Surrogate-model predictions

[ML-predicted HSE06] diamond cubic Si, interstitial Ni directly beside one Pt atom in place of a host Si atom: pair binding energy (Pt_Si(+1) + Ni_i(0) → Pt_Si–Ni_i(+1)) = 0.39 eV